Approximate values from a learned model for materials that may not exist

compound, space group, theory, mean sound velocity vm [km/s]
tetragonal ordered CaCd2Sb0.5As1.5, No. 115, ML-DFT (r2SCAN), 2.10